Estimates, from a fitted model

ML-estimated Debye temperature [K]
ZrS4.75O0.25 = 221
CuBiSeTe = 172
BiCrWO6 = 393
Zn6Ir = 309
Mo0.92Pt0.08 = 391
K2Ga2S5 (C2/c, #15) = 232
Sc5Si6S4 = 495
TbB2Rh2 (Fddd, #70) = 311
Sr2V7Ga2Co2Sn2O22 = 531
NdPt2B2C = 356
HfYbMnZrNb = 206
TlNi2S6 = 273
NdAsS4 (P2_1/c, #14) = 258
Eu2Os2Se3O16 = 273
GaH10N2OCl0.1F4.9 = 390
Yb2P = 220